Approximate values from a learned model (not first-principles results)

crystal	space group	method	E_ads of OH (RPBE) [eV]
(310) orthorhombic GaIr5Hf2 surface	Pbam	ML-RPBE	-0.80